Read every value below as a machine-learned estimate of what the stated method would give, not as a calculation or measurement. Some random noise has been added.

Estimated HSE06 | the Pd_i defect with the As-on-O substitution as its nearest neighbour in SiO2 (P3221) (remark: all defects neutral) | pair binding energy | 4.4 eV
Note on In substituting for Zn as a nearest neighbour of the Hf_i defect in ZnTe: defect binding energy (pair and separate parts all uncharged, positive means bound) with estimated HSE06 is about 0.34 eV.
The value we adopt for the estimated HSE06 defect-pair binding energy of a single H interstitial paired with the Au_i defect at nearest-neighbour distance in monoclinic ZrO2 (remark: all defects neutral) is about 2.5 eV.
Estimated binding energy (drop in energy from two distant neutral defects to one neutral pair) for the 1NN complex of an empty Mo lattice site with Te at a site normally held by S in monolayer MoS2 (estimated HSE06): 1.0 eV.
Note that the estimated HSE06 binding energy (drop in energy from two distant neutral defects to one neutral pair) for the Pd-on-Cu substitution immediately neighbouring the Ag_i defect in Cu2O is 1.2 eV.
Note on a single As vacancy with the Ti_i defect as its nearest neighbour in AlAs (remark: all defects neutral): defect-pair binding energy with estimated HSE06 is 2.36 eV.
Here the pair binding energy for Pd at an interstitial site trapped at a single F vacancy in CaF2 (remark: all defects neutral) is given by estimated HSE06 as 2.6 eV.
The entry for one W atom in an interstitial position adjacent to Hf on a host lattice site in C (Fd-3m) records the estimated HSE06 pair dissociation energy (energy needed to split the neutral pair into isolated neutral defects) as about 2.9 eV.
System: an extra Au atom between lattice sites with a single Y atom replacing C as its nearest neighbour in C (Fd-3m); functional: estimated HSE06; pair binding energy (neutral charge states, negative if unbound): 2.14 eV.
Estimated HSE06 predicts the pair binding strength (energy by which the neutral pair lies below its separate neutral constituents) for F at a site normally held by S paired with the Zn_i defect at nearest-neighbour distance in ZnS to be 1.9 eV.
Within estimated HSE06, the neutral complex binding energy for H occupying one Se site with substitutional Re on the W site as its nearest neighbour in bulk 2H-WSe2 comes to about 0.9 eV.
The binding energy (energy released when two neutral defects form a neutral pair) for the vanadium-on-La substitution and interstitial Co side by side in hexagonal La2O3, according to estimated HSE06, is 2.0 eV.
For an added Pt atom on top of the layer paired with the V_Mo defect at nearest-neighbour distance in monolayer MoTe2 (remark: all defects neutral), the pair binding energy at the estimated HSE06 level of theory is 3.6 eV.
Question: For ZnS containing a single Ru interstitial and one Be atom in place of a host Zn atom as nearest neighbours, what is the binding energy (drop in energy from two distant neutral defects to one neutral pair) in estimated HSE06? Answer: about 0.92 eV.
We consider zinc-blende CdTe with As on the Cd sublattice sitting right next to a single Pd interstitial, for which the estimated HSE06 binding energy (drop in energy from two distant neutral defects to one neutral pair) is 0.95 eV.
